Mo2Zn3O9 [P21/m], H at an interstitial site (H_i); ML-HSE06 hybrid DFT (remark: further charges may be stable); (+1/0) defect level above the top of the valence band: 3.33 eV
Sr4Cu2O7 [P21/c], F on O's site; ML-r2SCAN with HSE06 band edges (remark: further charges may be stable); (+1/0) defect level above the top of the valence band: 1.22 eV
TiCa2O4 [P21/c], Cl-on-O substitution (ClO); ML-HSE06 hybrid DFT (remark: further charges may be stable); (+1/0) defect level above the top of the valence band: 4.39 eV
Al2AgAsSe2 [I-4m2], Se on the As site (SeAs); ML-HSE06 hybrid DFT (remark: further charges may be stable); (+1/0) defect level above the top of the valence band: 1.93 eV
Zn2TeS [R3m], Te interstitial (Te_i); ML-HSE06 hybrid DFT (remark: further charges may be stable); (+1/0) defect level above the top of the valence band: 0.14 eV
Cd2Mg2TeSe3 [C2], Ho-on-Cd substitution (HoCd); ML-HSE06 hybrid DFT (remark: further charges may be stable; 4f levels left out); (+1/0) defect level above the top of the valence band: 2.35 eV
Mg2Ge3S8 [P63mc], Cl-on-S substitution (ClS); ML-HSE06 hybrid DFT (remark: further charges may be stable); (+1/0) defect level above the top of the valence band: 1.52 eV
VAgO4 [C2/c], vanadium interstitial; ML-HSE06 hybrid DFT (remark: further charges may be stable); (+1/0) defect level above the top of the valence band: 1.68 eV